Properties predicted by machine learning for known or invented materials (not calculations)

When a (20-1)-oriented In3AsS3 surface (Cm) is calculated with ML-r2SCAN, the surface energy is 0.4 J/m².